* BaMn2As2 (110) (space group I4/mmm): ML-DFT-r2SCAN VBM depth below vacuum 3.53 eV
* Ni3(SbO4)2 (space group P21/c), (110) surface: ML-DFT-r2SCAN VBM depth below vacuum 6.50 eV